# Approximate values from a learned model (not calculations)

ReIrSi2 (Imm2) | ML-HSE06 | predicted bandgap 0.0 eV
junction between KTaxSb1−xO3 (x = 0.25) and CaZrO3, coherently strained to (001)-oriented CaZrO3 | an ML model of a dielectric-dependent hybrid+SOC (remark: this method failed a lab check) | conduction band discontinuity ΔEc (positive if higher in CaZrO3) 3.4 eV
LaRuBiO (No. 129) | ML-r2SCAN | bulk modulus 80 GPa
ScIrAl5 (No. 123) | ML-r2SCAN | E_form -0.7 eV/atom
Ba6Dy4Y2W3O24 (No. 2) | ML-r2SCAN | hole effective mass mp* 5 m_e
InAs/In0.0625Al0.9375As on Si0.03Ge0.97(001) | ML-HSE06+SOC (remark: this method failed a lab check) | valence band discontinuity ΔEv (positive if higher in InAs) 0.8 eV
B1 MgO(100)/rhombohedral ZnGeO3(0001) interface | ML-r2SCAN+rVV10 with HSE06 band edges | valence band discontinuity ΔEv (positive if higher in MgO) 0.9 eV
Co3TiS5 (No. 82) | ML-r2SCAN+rVV10 | E_form -0.7 eV/atom